Properties predicted by machine learning for materials that may not exist (not first-principles results).

intermetallic CaCdPd (space group Pbam) | ML-DFT (r2SCAN) | volume-specific absorption cross-section σ_abs/V of a small sphere in H₂O (400–700 nm): 30 μm²/μm³
C₄H₆FeS₆ (space group P2₁2₁2₁) | ML-r2SCAN+U+rVV10 shifted to the HSE06 gap | reciprocal dispersive power: 10